To the reader: each result here is what a machine-learned model estimates the named functional would give, not a calculation or measurement. Some random noise has been added.

Q: What is the ML-HSE06 complex binding energy (neutral pair from neutral constituents, isolated defects minus complex) for a vacancy of O next to Br on O's site in rutile GeO2 (P42/mnm)? A: about 0.26 eV.
Q: What is the ML-r²SCAN segregation energy (energy change on moving the dopant from inside the semiconductor to its most stable interface site) for substitutional C at the interface of W on Si (110) (remark: an idealized interface)? A: about -1.1 eV.
Note that the ML-r²SCAN+rVV10 work of separation (relaxed separated slabs minus the joined interface, per unit area, with the impurity on its preferred side) for a layer of Nb (110) on a substrate of LiTaO3 (10-10) with B impurities at 1.2e15 cm⁻² sandwiched between them (remark: this method failed a lab check: a work of adhesion's change between two substrates) is 1.8 J/m^2.
We report the ML-HSE06 association energy (energy cost of separating the pair) for neutral defects for the As_In–Ta_In center in cubic indium oxide as 1.19 eV.
For Ag (001) in contact with TiN (001) across an interface containing Cl at 6.2 atoms per nm² (remark: not checked against measurements), the ML-r²SCAN relaxed film-substrate work of separation is about 0.76 J/m^2.
For the binding energy (positive if they attract) (between neutral defects) of Si on O's site next to interstitial Pd in α-Al2O3 (R-3c), ML-HSE06 yields about 5.8 eV.
The ML-r²SCAN functional places the work of separation after relaxation for the interface between Ni (001) and N-terminated ε-TaN-structured TaN (11-21) containing O at 1/3 monolayer coverage (remark: not checked against measurements) at 1.91 J/m^2.
Next is a Cu–Pd defect pair (Cu_i–Pd_i) in rhombohedral LAO, where ML-HSE06 puts the binding energy for neutral defects (energy cost of separating the pair) at 1.09 eV.
Using ML-HSE06, we find that the binding energy Eb (neutral pair from neutral constituents, energy released on pairing) for the oxygen–nitrogen complex (O_P–N_i) in zinc-blende gallium phosphide is about 2.0 eV.
